Cu2 Si1 Te4 (I$\bar{4}$2m, No. 121) by ML-r²SCAN+rVV10 → formation energy -0.04 eV per atom
Ba3 Ta1 (Pm$\bar{3}$m, No. 221) by ML-r2SCAN → estimated band gap 0.00 eV
Ca7 O8 P6 Pd1 Se9 (C2/m, No. 12) by ML-r2SCAN → static dielectric constant 13.9
CdNi(CN)$_4$·5H$_2$O (100) (C2/m, No. 12) by ML-r²SCAN+rVV10 → surface energy 0.21 J/m²
Sm2HoHf3F21 (P21) by ML-HSE06 → electronic permittivity 2.13
Cl24 Li3 Np3 Sn1 V9 (P3m1, No. 156) by ML-HSE06 → estimated band gap 1.95 eV
In1 Pt6 Zn1 (P4/mmm, No. 123) by ML-r2SCAN → shear modulus 69 GPa
B9 Mg1 N1 (R$\bar{3}$m, No. 166), C$_{\mathrm{N}}$ center, defect formation energy minimized over growth conditions by ML-r²SCAN with HSE06 band edges (remark: further charges may be stable) → formation energy with Fermi level in mid gap 0.21 eV
NbPt$_2$–Si(001) interface by ML-r²SCAN with HSE06 band edges (remark: this method failed a lab check) → electron barrier 0.64 eV
B1 Ga2 (P2/m, No. 10) by ML-r2SCAN → phonon-limited resistivity at 300 K 11.8 μΩ cm
Al3 N1 O3 (10$\bar{1}$1) (R$\bar{3}$m, No. 166) by ML-r2SCAN → ionization energy 5.85 eV
amorphous Zn68Ta18Al14 oxide by ML-r²SCAN with HSE06's shift (remark: a learned potential made the glass; this method failed a lab check) → estimated Tauc gap 3.69 eV
Mo15 O48 W1 Y16 (011) (P$\bar{1}$, No. 2) by ML-r²SCAN+U → surface energy 1.61 J/m²
N26 Sb1 Y27 (Fm$\bar{3}$m, No. 225) by ML-HSE06 → formation energy -1.76 eV per atom
Y2B (Cmcm), (010) surface by ML-PBEsol → work function 3.26 eV
amorphous 36.6Al$_2$O$_3$·26Y$_2$O$_3$·37.4HfO$_2$ by ML-r²SCAN+rVV10 (remark: a learned potential made the glass) → formation energy -3.57 eV/atom
O16 Ra4 Se1 W3 (P$\bar{4}$, No. 81), V$_{\mathrm{O}}^{0}$ center, at the O-rich extreme by ML-r2SCAN → formation energy 1.36 eV
Ca1 Ni3 O4 (211) (Pm$\bar{3}$n, No. 223) by ML-BEEF-vdW, on RPBE's structures → adsorption energy of H by BEEF-vdW -1.00 eV
Hf1 Pt4 Sc1 Sr2 (R$\bar{3}$m, No. 166) by ML-r2SCAN → phonon-limited resistivity at 300 K 20.5 μΩ cm
Cu1 In1 Si2 (Fm$\bar{3}$m, No. 225) by ML-r2SCAN → formation energy 0.26 eV per atom
B1 Cl4 K1 O12 S4 (Cc, No. 9) by ML-r2SCAN → static dielectric constant 4.25
Al1 Cd2 Li1 Mg1 S6 Zn1 (P1, No. 1), V$_{\mathrm{S}}^{0}$ center, at the S-rich extreme by ML-r²SCAN+rVV10 → formation energy 3.35 eV
face-centered cubic Pt, V$_{\mathrm{Pt}}$ migration, path: the easiest by ML-r²SCAN on a learned potential's paths → migration barrier 1.27 eV
In$_{0.25}$Al$_{0.6875}$Ga$_{0.0625}$N/Al$_{0.875}$Ga$_{0.125}$N interface on In$_{0.125}$Ga$_{0.875}$N(0001) by ML-HSE06 + spin-orbit coupling (remark: this method failed a lab check) → hole barrier from the first layer into the second 0.13 eV
Zn$_3$In$_2$H$_{16}$C$_{12}$O$_8$ (Pc, No. 7) by ML-r2SCAN → hole mass 4.7 m_e
NaAgSb2 (P21/m), (100) surface by ML-r2SCAN → work function 3.42 eV
Cd1 Cr1 Ge1 O5 (C2/c, No. 15) by ML-r²SCAN+U → electron effective mass 1.44 electron masses
foordite (SnNb$_2$O$_6$), N$_{\mathrm{O}}$ center by ML-HSE06 (remark: further charges may be stable) → transition level above valence band (0/-1) 0.42 eV
C$_{10}$H$_{20}$N$_4$O$_4$S (100) (P$\bar{1}$, No. 2) by ML-r²SCAN+rVV10 → ionization energy 5.27 eV
Ge4 Hf1 Ta1 Zn2 (P4mm, No. 99) by ML-r2SCAN → estimated band gap 0.00 eV
Ba5 Pt4 Sm1 (Cmmm, No. 65) by ML-r2SCAN → phonon-limited resistivity at 300 K 37.5 μΩ cm
Er2Be2SiO7 (P21) by ML-r2SCAN → static dielectric constant 11.8